None of the values below was calculated or measured; each is a machine-learned estimate of what the named method would yield. Some random noise has been added.

Based on surrogate HSE06, the neutral-state binding energy for Zr occupying one Si site as a nearest neighbour of Br on the Si sublattice in silicon is estimated at about 2.5 eV.
The surrogate HSE06 value of the pair binding energy (neutral charge states, negative if unbound) for the first-neighbour pair formed by Cd substituting for Ge and a single Br atom replacing Ge in SiGe, ordered as zinc blende (the real alloy is random) is 1.7 eV.
Evaluating the defect binding energy (pair and separate parts all uncharged, positive means bound) for the nearest-neighbour pair of a substitutional Pt atom and the Ti_Ge substitutional defect in Ge (Fd-3m) with surrogate HSE06 gives 1.2 eV.
In the surrogate HSE06 description of Zr at an interstitial site immediately neighbouring Pd substituting for Si in SiGe, ordered as zinc blende (the real alloy is random), the binding energy (neutral pair relative to its separate neutral parts, positive if bound) is 2.0 eV.
The binding energy (neutral pair relative to its separate neutral parts, positive if bound) that surrogate HSE06 assigns to one Be atom in place of a host Si atom and interstitial Hf side by side in SiGe, ordered as zinc blende (the real alloy is random) is about 2.2 eV.
Entry for interstitial Pt with one N atom in an interstitial position as its nearest neighbour in SiGe: surrogate HSE06 complex binding energy (sum of the two neutral formation energies minus that of the neutral pair) = 1.9 eV.
Surrogate HSE06 predicts the pair dissociation energy (energy needed to split the neutral pair into isolated neutral defects) for the Fe interstitial as a nearest neighbour of interstitial F in SiGe, ordered as zinc blende (the real alloy is random) to be 0.5 eV.
Surrogate HSE06 puts the binding energy (neutral pair relative to its separate neutral parts, positive if bound) for Ga at a site normally held by Si and interstitial C in adjacent positions in the SiGe, ordered as zinc blende (the real alloy is random) lattice at about 1.03 eV.
This section concerns the dopant-decorated vacancy SnAl2V in Ge (remark: all defects neutral), whose total vacancy-dopant binding energy in surrogate HSE06 is 2.04 eV.
The surrogate HSE06 total binding energy (energy released on assembling the neutral cluster from isolated neutral defects) for the dopant-decorated vacancy BiC2V in germanium is about 2.2 eV.
Within the surrogate HSE06 approximation, the binding energy (energy released when two neutral defects form a neutral pair) for O at an interstitial site and Mg substituting for Ge side by side in germanium takes the value about 1.38 eV.
Evaluating the incremental binding energy (separate cluster and interstitial minus the combined complex, all neutral) for one Cl atom in an interstitial position added to the vacancy-dopant cluster Se3V in germanium with surrogate HSE06 gives about 2.9 eV.
With exchange and correlation described by surrogate HSE06, the neutral complex binding energy for a pair of adjacent defects in SiGe (F-43m) comprising a single La atom replacing Si and vanadium on the Ge sublattice is 3.14 eV.
